Machine-learning estimates, not calculations

1. θ-Al2O3, Ba on Al's site next to Mg on Al's site: surrogate HSE06 neutral-state association energy 1.43 eV
2. cubic diamond (C), complex of an extra, interstitial carbon atom and an extra, interstitial copper atom: surrogate HSE06 neutral binding energy 3.78 eV
3. ferroelectric orthorhombic HfO2, 1NN complex of a single Mn atom replacing Hf with C substituting for O: ML-estimated HSE06 binding energy for C_O(0) + Mn_Hf(-1) → C_O–Mn_Hf(-1) 1.77 eV
4. rock-salt MgO, Hf_Mg substitutional defect and interstitial Fe side by side: surrogate HSE06 defect-pair binding energy for Hf_Mg(+2) + Fe_i(+3) → Hf_Mg–Fe_i(+5) -2.36 eV
5. 4H-SiC [P63mc], Ag on the C site paired with As substituting for C: ML-HSE06 reaction energy gain for Ag_C(-2) + As_C(+1) → Ag_C–As_C(-1) 0.79 eV
6. anatase TiO2 [I41/amd], Li_Ti substitutional defect paired with an interstitial Cu atom at nearest-neighbour distance: ML-estimated HSE06 fixed-charge binding energy for Li_Ti(-3) + Cu_i(+1) → Li_Ti–Cu_i(-2) 0.77 eV
7. quartz (SiO2) [P3221], complex of a vacant O site and a H_i interstitial: estimated HSE06 complex binding energy, v_O(0) + H_i(-1) → v_O–H_i(-1) 0.18 eV
8. diamond cubic Si, interstitial Co next to interstitial O: estimated HSE06 binding energy (positive if they attract) (Fermi level at the valence band's top) 0.41 eV
9. HfSiO4 [I41/amd], rhenium substituting for silicon next to interstitial nickel: ML-predicted HSE06 binding energy associated with Re_Si(+2) + Ni_i(+1) → Re_Si–Ni_i(+3) -0.33 eV
10. bulk 2H-WSe2, Ba_W substitutional defect adjacent to a single Ge atom replacing W: ML-HSE06 pair binding energy (Ba_W(0) + Ge_W(-1) → Ba_W–Ge_W(-1)) 0.96 eV
11. cubic Y2O3 [Ia-3], Nb_Y-Zr_Y pair: estimated HSE06 reaction energy gain for Nb_Y(0) + Zr_Y(-1) → Nb_Y–Zr_Y(-1) 0.33 eV
12. wurtzite GaN [P63mc], complex of hafnium replacing a gallium atom and antimony in place of one gallium atom: ML-predicted HSE06 binding energy (attraction positive) for Hf_Ga(+1) + Sb_Ga(+2) + e⁻ → Hf_Ga–Sb_Ga(+2) -0.49 eV
13. In0.5Ga0.5As, with In and Ga in alternate (001) planes (the real alloy is mostly random), Ti at a site normally held by Ga in the first coordination shell of an extra Be atom between lattice sites: ML-predicted HSE06 neutral-state association energy -0.1 eV
14. HfZrO4 [Pc], complex of Ba replacing a Zr atom and F in place of one O atom, an ordered alloy: ML-HSE06 pair binding energy at total charge +2 0.43 eV
15. tetragonal SrTiO3, Si substituting for Sr next to Zr at a Ti site: estimated HSE06 energy gain upon Si_Sr(+2) + Zr_Ti(0) → Si_Sr–Zr_Ti(+2) 0.04 eV
16. monoclinic ZrO2 [P21/c], nearest-neighbor pair of a beryllium atom at an interstitial site and iodine in place of one oxygen atom: ML-predicted HSE06 neutral binding energy 0.59 eV
17. cubic In2O3, complex of Te replacing an O atom and Zn substituting for In: estimated HSE06 binding energy (positive if they attract) (Te_O(+4) + Zn_In(-1) → Te_O–Zn_In(+3)) 3.02 eV
18. cuprite Cu2O, one Ni atom in an interstitial position adjacent to Cl occupying one O site: estimated HSE06 binding energy of the +2 complex -0.42 eV
19. zinc-blende BAs, O_As-Si_As complex: estimated HSE06 neutral binding energy 1.3 eV
20. beta-Ga2O3, Sb_Ga-O_i complex: surrogate HSE06 binding energy (positive if they attract) (Sb_Ga(+2) + O_i(0) → Sb_Ga–O_i(+2)) -0.06 eV
21. zinc-blende InP, Ti on In's site next to Zn on In's site: ML-predicted HSE06 energy lowering upon pairing, Ti_In(0) + Zn_In(-1) → Ti_In–Zn_In(-1) 0.01 eV
22. rutile GeO2, Mn on Ge's site next to a vacancy of Ge: surrogate HSE06 fixed-charge binding energy (q = -2) 1.71 eV
23. bixbyite Sc2O3, single Cu interstitial next to the Zr-on-Sc substitution: surrogate HSE06 binding energy of the complex formed via Zr_Sc(-1) + Cu_i(-1) → Zr_Sc–Cu_i(-2) 0.39 eV
24. zircon, ZrSiO4, nearest-neighbor pair of the silicon vacancy and substitutional boron on the zirconium sublattice: ML-HSE06 complex binding energy for total charge 0 1.5 eV